Estimates for ideal, clean interfaces

1. I4/mmm Ca4Sb2O(001) on P213 RuSi(100): estimated r2SCAN+rVV10 work of separation W_sep 2 J/m2